{"compound": "AlSi2As", "space_group": "R3m", "method": "ML-HSE06", "estimated band gap [eV]": 1.31}
{"compound": "AgBiS", "space_group": "Pmn2₁", "method": "ML-HSE06", "estimated band gap [eV]": 0.00}
{"compound": "GdBi17As6Te17Se", "space_group": "P1", "method": "ML-HSE06", "estimated band gap [eV]": 0.62}
{"compound": "Li3AtBr2", "space_group": "Cc", "method": "ML-HSE06", "estimated band gap [eV]": 4.70}